## monolayer Sb2Te3 on Sb(0001)
ML-r²SCAN+rVV10 results
Wad (unrelaxed): 0.32 J/m2

## Ir(100)–ZrS2 monolayer interface
ML-r²SCAN+rVV10 results
Wad (unrelaxed): 2.34 J/m2